crystal  symmetry  system  theory  remark  result
Sr2TiO4  P4122  -  ML-r²SCAN  -  effective mass of holes 5 mₑ
P2S3  P-1  -  ML-r²SCAN and r²SCAN+rVV10  -  high-frequency dielectric constant 5.2
amorphous As51Mg49 oxide  -  -  ML-HSE  a learned potential made the glass  predicted E_g (with band tails) 4.6 eV
Bi3Cr4S(01-15) surface  R-3m  -  ML-r²SCAN  -  work function Φ 4.2 eV
ZnS  P3m1  Cl_S center  ML-r²SCAN with HSE06 band edges  further charges may be stable  (0/-1) CTL above the VBM 3.3 eV
Hg2Cu  Cmcm  -  ML-r²SCAN  -  formation energy from the elements 0.1 eV/atom
Ag2Al2Te3Po  C2  V_Ag center  ML-r²SCAN+rVV10 with HSE06 band edges  further charges may be stable  (0/-1) CTL above the VBM 0.0 eV
Na4La4Y5Sc3S20  P21/c  -  ML-r²SCAN+rVV10  -  effective mass of holes 1.1 mₑ
crystalline Mo3Ta/a-SiO2  -  -  ML-r²SCAN  a learned potential made the glass; this method failed a lab check  effective work function 4.1 eV
BaCaAg4Se4  Pnma  (210) surface  ML-r²SCAN  -  ionization potential 4.9 eV
Sr2Rh2Ga  C2/c  -  ML-r²SCAN  -  predicted energy band gap 0.0 eV
LaGa0.75Sc0.25O3–KTa0.25Sb0.75O3 heterointerface grown on LaScO3(001)  -  -  an ML model of a dielectric-dependent hybrid with spin–orbit coupling  this method failed a lab check  barrier height for holes going from LaGa0.75Sc0.25O3 to KTa0.25Sb0.75O3 0.3 eV
Ba2TiSiP4  P1  -  ML-r²SCAN+rVV10, without spin-orbit coupling, over all directions  -  electron band mass 0.8 mₑ
Cu3AlP2  P3m1  interchange of one Al atom and one P atom, charge: 0  ML-r²SCAN  -  energy cost of swapping two nearby atoms 2.0 eV
K5InI6  P-1  -  ML-r²SCAN+rVV10  -  formation energy from the elements -1.5 eV/atom
Pt3Sn(111) bonded to RuSi(110) (caesium chloride type)  -  -  ML-r²SCAN+rVV10  this method failed a lab check  work of separation 3.3 J/m²
CaCdZnSb2  P3m1  -  ML-r²SCANh  -  static ε_r 23
Sc3Bi2Se  P-3m1  -  ML-r²SCAN+rVV10  -  plasma energy 3.2 eV
Co3NiSb4  P-3m1  -  ML-r²SCAN  -  B_0 125 GPa
C3H6O2  Pnma  O_i center  ML-r²SCAN with HSE06 band edges  further charges may be stable  (0/-1) CTL above the VBM 3.9 eV
Ga2AlSb3  I-4m2  Pd_Sb center  ML-r²SCAN+rVV10 with HSE06 band edges  further charges may be stable  (+1/0) CTL above the VBM 0.1 eV
BiAlSb2  I-42d  interstitial Sb  ML-r²SCAN+rVV10 with HSE06 band edges  further charges may be stable  (0/-1) CTL above the VBM 0.4 eV
Ba2SeS  I-42d  (102) surface, from the bulk band edges  ML-HSE  -  ionization potential 4.8 eV
glassy Ta2O5/Y2O3-doped HfO2 (14.1 mol% Ta2O5 and 3.5 mol% Y2O3)  -  -  ML-r²SCAN+rVV10  a learned potential made the glass  density 8.9 g/cc
Ge(111)/NbN interface  -  -  ML-r²SCAN with HSE06 band edges  this method failed a lab check  electron injection barrier 0.7 eV
CsTlZnBr4  P21/m  -  ML-r²SCAN+rVV10  -  effective mass of holes 1.5 mₑ
SrCaS2  Fd-3m  -  ML-r²SCAN+rVV10  -  formation energy from the elements -2.5 eV/atom
Hf10Sc10Hg10C9O6  Cm  -  ML-GGA-PBEsol  -  B_0 127 GPa
film of a-Ti0.8Mg0.2O1.54N0.17 on InAs  -  -  ML-r²SCAN with hybrid band edges  a learned potential made the glass; this method failed a lab check  barrier height for electrons going from InAs to Ti0.8Mg0.2O1.54N0.17 2.0 eV
AlSb–In0.125Ga0.875As0.8125P0.1875 heterointerface grown on InP(001)  -  -  ML-HSE06 with spin–orbit coupling  this method failed a lab check  barrier height for holes going from AlSb to In0.125Ga0.875As0.8125P0.1875 0.3 eV
Hf3SnO8  P-43m  -  ML-GGA-PBEsol  -  G 52 GPa
ThNiPdGa2  P4/nmm  (112) surface  ML-RPBE  -  RPBE ΔE_ads(*O) -1.5 eV